Predictions of a model fitted to DFT for real and hypothetical materials:

Compound & Symmetry & Functional & Bulk modulus K [GPa] \\
\hline
As$_2$O$_2$Te & I-42m & ML-r2SCAN+rVV10 & 17.9 \\
IrLaP & Cmcm & ML-DFT (r2SCAN) & 132 \\
Ca$_4$La$_2$MgPd$_{15}$Zn$_2$ & Cm & ML-DFT (r2SCAN) & 99 \\
ZrBi4Te6 & R-3m & ML-DFT (r2SCAN) & 22.0 \\
O$_{15}$Sr$_5$Ti$_4$Zr & Cmmm & ML-DFT (r2SCAN) & 181 \\
As$_6$O$_{12}$Ta & R-3 & ML-DFT (r2SCAN) & 20.0 \\
Bi$_2$FePdZr$_2$ & I-42d & ML-DFT (PBEsol) & 129 \\
Sc2NbAlB8 & P6/mmm & ML-DFT (r2SCAN) & 217 \\
Al$_6$Co$_2$HfMn$_8$Mo$_3$ & C2/m & ML-DFT (r2SCAN) & 122 \\
Al3Cu2 & I4/mmm & ML-r2SCAN+D4 & 116 \\
ordered PrB2O4I0.5Br0.5 & P-1 & ML-r2SCAN+rVV10 & 59 \\
LaSi$_2$SrZn$_2$ & P-3m1 & ML-DFT (PBEsol) & 67 \\
GaY$_6$Zn$_5$ & Cmmm & ML-DFT (r2SCAN) & 66 \\
InMoSnVW$_{12}$ & P4/mmm & ML-DFT (r2SCAN) & 260 \\
Sc4Co3Cu & P21/c & ML-DFT (PBEsol) & 111 \\
strontium bromate (Sr(BrO$_3$)$_2$) & Cc & ML-r2SCAN+rVV10 & 32.5 \\